Estimates, from a fitted model

# ML-estimated band gap energy [eV]; ML-estimated bulk modulus [GPa]; ML-estimated Vickers hardness H_V [GPa]
Cs3Bi1.08Sb0.92Br9 | 2.39 14 0.57
GaP0.52Sb0.48 | 1.47 73 6.7
Ti6Ag2O13 | 2.74 140 7.7
ScNaRb2I6 | 2.83 13 0.82
ZnO0.9F0.1 (No. 186) | 3.39 130 4.71
Ba0.94Sr0.06NaB5O9 | 4.45 39 5.9
Na0.26Cu0.74In5O8 | 2.74 160 7.8
PSBr | 2.75 12 0.73
V0.95Al0.05YO3 | 1.66 180 12.5
Mn3.5Sn0.5Nb2O9 | 2.60 150 6.7
MnCs2Ge3Se8 | 2.01 19 1.47
CsZr0.24W1.76O6 | 3.44 69 4.76
BaEu2Ti2S6O | 1.13 66 3.16
TlBaI3 | 3.17 16 0.476
Ti0.2Sn0.8O2 | 3.71 200 11.2
Yb0.48Pr0.52VO4 | 3.31 120 7.1
CdO0.08Te0.92 | 1.23 44 0.86
Sr0.3Ba0.7Ru2O6 | 0.27 90 5.5
Al2MnSrGe2Se5 | 2.04 38 2.83
Bi8RbKO13 | 2.80 38 2.75
KYGeTe4 | 1.07 19 1.62
BeAgAs (No. 129) | 0.65 90 3.04
Zn0.5Ga0.5P0.7S0.3 | 2.38 80 6.7
Ga0.95Cu0.05As | 1.28 71 6.3
CdMgSiS4 | 3.59 50 2.85
PrCrSe2.91Te0.09 | 0.66 80 3.38
Zn0.81Cu0.19O | 2.74 130 5.1
AsCoP | 0.35 160 11.2
K2Mg2Si0.4Sn1.6O7 | 4.34 90 5.3
CdNaP | 1.07 46 2.16
In1.99Al0.01S3 | 2.12 59 2.51
Pb7Bi4S13 | 0.70 42 0.71